Crystal, Symmetry, Functional, Result
Ti6PtCu2, "Immm, no. 71", ML-DFT-r2SCAN, reflectance at 450 nm 53.0 %
K8Co8Pb7MnCl48, "P312, no. 149", ML-PBE0, saturation magnetization 0.033 T